Output of a DFT surrogate for real and hypothetical materials (not calculations).

formula; symmetry; theory; remark; predicted bandgap energy [eV]
GaTiSe3; P21; ML-r²SCAN+rVV10; -; 0.1
Ru2PtGa2; P4/mbm; ML-DFT (r2SCAN); -; 0.0
Gd3BiO6; R-3m; ML-r²SCANh; -; 3.3
Ca3Ag3Dy8; Immm; ML-DFT (r2SCAN); 4f levels left out; 0.0
NbNi3P3; Cmm2; ML-r²SCAN+rVV10; -; 0.0
Ru8C4O3; C2/m; ML-DFT-PBEsol; -; 0.0
Sr2TlVO6; P21/c; ML-DFT (r2SCAN); -; 1.8
KGe4LaSe6; I41/amd; ML-r²SCAN+rVV10; -; 1.2
Mg3PtSb; Pnma; ML-r²SCAN+rVV10; -; 0.0
Cs2Cd2Fe3O10; I4/mmm; ML-r²SCAN+rVV10; -; 0.0
Sr2Cu4Zn3Ge; Pmmm; ML-DFT (r2SCAN); -; 0.0
BaTeO2(WO4); P21/c; ML-DFT (r2SCAN); -; 3.8
La2PdS5; P21; ML-r²SCAN+rVV10; -; 0.5
LiSm3Mn3Ge4; Immm; ML-DFT (r2SCAN); 4f levels left out; 0.0
SrIrCu2; R-3m; ML-DFT (r2SCAN); -; 0.0
Ta2Nb; P-3m1; ML-DFT (r2SCAN); -; 0.0